Q: What does ML-HSE06 with spin–orbit coupling give for the Si1−xGex (x = 0.09375)/In0.4375Al0.5625As0.375P0.625 heterojunction grown on Si0.96Ge0.04(001) (remark: this method failed a lab check)?
A: The conduction band discontinuity ΔE_c (positive if higher in In0.4375Al0.5625As0.375P0.625) is 0.23 eV.

Task: estimate the ML-r2SCAN+rVV10 with HSE06 band edges result for cubic BaO (100) covered by α-Al (100), lattice match 2 (remark: this method failed a lab check).
Answer: n-type Schottky barrier height 0.55 eV